Output of a DFT surrogate.

compound	space group	case	theory	remark	result
phosphorus(V) oxide (P2O5)	No. 62	substitutional F impurity at the O site, Δμ at the growth limit of lowest defect ΔHf	ML-r2SCAN+rVV10 with HSE06 band edges	further charges may be stable	formation energy with Fermi level in mid gap 0.91 eV
Hg3SeS2	No. 9	H interstitial	an ML model of the study of a defect (r2SCAN+rVV10, against HSE06's band edges)	further charges may be stable	defect's formation energy in mid-gap, under the growth that favours it 0.44 eV
Si2BC2N	No. 36	H interstitial	an ML model of the study of a defect (r2SCAN+rVV10, against HSE06's band edges)	further charges may be stable	defect's formation energy in mid-gap, under the growth that favours it 2.49 eV
Cu2HgGeS4	No. 31	Fe interstitial	an ML model of the study of a defect (r2SCAN, against HSE06's band edges)	further charges may be stable	defect's formation energy in mid-gap, under the growth that favours it 2.10 eV
silver sulphite (Ag2SO3)	No. 14	substitutional Pd impurity at the Ag site, Δμ at the growth limit of lowest defect ΔHf	ML-r2SCAN with HSE06 band edges	further charges may be stable	formation energy with Fermi level in mid gap 1.46 eV
silicon dioxide (SiO2)	No. 154	substitutional As impurity at the Si site, Δμ at the growth limit of lowest defect ΔHf	ML-r2SCAN with HSE06 band edges	further charges may be stable	formation energy with Fermi level in mid gap 1.65 eV
Ba3NpS6	No. 167	S vacancy, Δμ at the growth limit of lowest defect ΔHf	ML-r2SCAN+rVV10 with HSE06 band edges	further charges may be stable	formation energy with Fermi level in mid gap 0.79 eV
Be2ZnCd6Te8Se	No. 2	Te-on-Cd antisite defect, Δμ at the growth limit of lowest defect ΔHf	ML-r2SCAN+rVV10 with HSE06 band edges	further charges may be stable	formation energy with Fermi level in mid gap 1.45 eV